Machine-learning estimates, not calculations

Within surrogate HSE06, a Sr atom occupying a Zr lattice site next to interstitial N (Sr$_\text{Zr}$–N$_\text{i}$) in monoclinic zirconium(IV) oxide (P2$_{1}$/c) is found to have a binding energy E$_{b}$ for (Sr$_\text{Zr}$-N$_\text{i}$)′′′′ formed from Sr$_\text{Zr}$′′ + N$_\text{i}$′′ (> 0 is attractive) of -0.48 eV. A Ge atom occupying a Ga lattice site next to a Zn atom occupying a Ga lattice site (Ge$_\text{Ga}$–Zn$_\text{Ga}$) in monoclinic gallium sesquioxide was studied in ML-predicted HSE06, where its binding energy E$_{b}$ for (Ge$_\text{Ga}$-Zn$_\text{Ga}$)$^{•}$ formed from Ge$_\text{Ga}^{•}$ + Zn$_\text{Ga}^{×}$ (> 0 is attractive) equals 0.15 eV.